According to ML-r2SCAN+rVV10, Fm-3m HoS(100) on Pn-3m Ag2O(110) (remark: this method failed a lab check) has a work per unit area to separate the interface into two free surfaces of 4.0 J m-2.
At the ML-r2SCAN+rVV10 level, the monoclinic Bi2In4S9 (100)/monoclinic Sr2Ru3O10 (110) interface (remark: this method failed a lab check) shows a work per unit area to separate the interface into two free surfaces of 0.8 J m-2.
According to ML-r2SCAN+rVV10, the hexagonal CdBr2 (0001) [4H polytype]/W (110) (Im-3m) interface (remark: this method failed a lab check) has a work per unit area to separate the interface into two free surfaces of 0.7 J m-2.
At the ML-r2SCAN+rVV10 level, the cubic Al (111)/trigonal SnSe2 (0001) interface (remark: this method failed a lab check) shows a work per unit area to separate the interface into two free surfaces of 1.5 J m-2.
According to ML-r2SCAN+rVV10, the monoclinic MoO2 (010)/hexagonal Cr2AlC (0001) interface (remark: this method failed a lab check) has a work per unit area to separate the interface into two free surfaces of 3.6 J m-2.
According to ML-r2SCAN+rVV10, the cubic BaMoO3 (100)/tetragonal Sn (110) interface (remark: this method failed a lab check) has a work per unit area to separate the interface into two free surfaces of 1.2 J m-2.
At the ML-r2SCAN+rVV10 level, Cmcm TiSi2(010) on R-3m Ba3P2O8(0001) (remark: this method failed a lab check) shows a work per unit area to separate the interface into two free surfaces of 0.6 J m-2.
At the ML-r2SCAN+rVV10 level, the cubic RbCaF3 (110)/tetragonal GeO2 (100) interface (remark: this method failed a lab check) shows a work per unit area to separate the interface into two free surfaces of 1.1 J m-2.